Machine-learning estimates, not calculations

Q: What does ML-estimated r2SCAN+rVV10 give for Fd-3m LiGa(111) on Pmmn Ag3Sn(100)?
A: The work of separation is 1.12 J/m².